Surrogate-model predictions

Task: estimate the estimated HSE06 result for a nearest-neighbor pair of an extra, interstitial Co atom and a C interstitial in diamond cubic Si in Fd-3m.
Answer: binding energy of the pair in charge state -1 1.7 eV

Q: What does estimated HSE06 give for Ni on Ge's site next to interstitial Na in rutile GeO2 in P42/mnm (remark: shallow levels aren't counted)?
A: The +1/0 level relative to the VBM is 0.82 eV.

Task: estimate the estimated HSE06 result for one Mg atom in place of a host W atom as a nearest neighbour of one Nb atom in place of a host W atom in bulk 2H-WSe2.
Answer: binding energy associated with Mg_W(-2) + Nb_W(-1) → Mg_W–Nb_W(-3) -0.94 eV

Q: What does estimated HSE06 give for the K_Zn-Ni_i pair in zinc-blende ZnTe (remark: shallow levels aren't counted)?
A: The ε(0/-1) above the valence band maximum is 0.91 eV.

Q: What does ML-predicted HSE06 give for Ta on La's site next to W on La's site in hexagonal La2O3 (remark: shallow levels aren't counted)?
A: The +4/+3 level relative to the VBM is 2.68 eV.

Q: What does ML-predicted HSE06 give for W on Ga's site next to interstitial Cr in wurtzite GaN in P63mc (remark: shallow levels aren't counted)?
A: The transition level for +3/+2 relative to the VBM is 1.27 eV.

Task: estimate the surrogate r2SCAN result for the -1 state of Ta(Sc) diffusing via V(Sc) in Sc2O3 (bixbyite).
Answer: migration energy 3.38 eV

Task: estimate the ML-HSE06 result for Mg on Hf's site next to interstitial F in HfO2 in Pca21 (remark: shallow levels aren't counted).
Answer: -1/-3 thermodynamic level (from VBM) 1.87 eV

Task: estimate the surrogate HSE06 result for the K interstitial with Sc substituting for Al as its nearest neighbour in wurtzite AlN in P63mc (remark: shallow levels aren't counted).
Answer: transition level above valence band (+1/-1) 5.24 eV

Q: What does ML-HSE06 give for a complex of silicon replacing an oxygen atom and tin replacing an indium atom in bixbyite In2O3 in Ia-3 (remark: shallow levels aren't counted)?
A: The transition level above valence band (+3/+1) is 1.75 eV.

Q: What does ML-estimated HSE06 give for the nearest-neighbour configuration of the Na_Ca substitutional defect and As at a site normally held by F in fluorite CaF2?
A: The binding energy (positive if they attract) (Fermi level at the conduction band's bottom) is -0.68 eV.

Q: What does ML-predicted HSE06 give for interstitial Se [+6] in YOF in R-3m (rhombohedral)?
A: The long-range migration barrier is 2.59 eV.